Output of a DFT surrogate for possibly hypothetical materials:

## BeY2S4 (P-3m1)
ML-r²SCAN and r²SCAN+rVV10 results
clamped-ion dielectric permittivity ε(∞): 5.36

## H30C18N2O5 (P21, no. 4)
ML-HSE06 results
clamped-ion dielectric permittivity ε(∞): 2.42

## Bi3NiGaS7 (P63)
ML-HSE06 results
clamped-ion dielectric permittivity ε(∞): 8.8

## SrIrO4 (Pbcn, no. 60)
ML-HSE06 results
clamped-ion dielectric permittivity ε(∞): 5.37

## NaPuO4 (P21/c, no. 14)
ML-r²SCAN+U and HSE06 results
clamped-ion dielectric permittivity ε(∞): 4.04

## Na3UF7 (Cm, no. 8)
ML-HSE06 results
clamped-ion dielectric permittivity ε(∞): 2.06

## TlCoSiO4 (P21/c)
ML-r2SCAN results
ε∞ (r2SCAN): 3.96

## Mo5Se3S2O5 (R3m, no. 160)
ML-HSE06 results
clamped-ion dielectric permittivity ε(∞): 9.6

## Ca2TiW3N6O25 (I4/mmm, no. 139)
ML-r2SCAN results
clamped-ion dielectric permittivity ε(∞): 3.15

## KPtS2O9 (P-1, no. 2)
ML-HSE06 results
clamped-ion dielectric permittivity ε(∞): 4.26

## Ba9Na2Zn4O14 (C2/m, no. 12)
ML-r2SCAN results
ε∞ (r2SCAN): 3.92

## ZnMgTeSe (R3m)
ML-HSE06 results
clamped-ion dielectric permittivity ε(∞): 5.65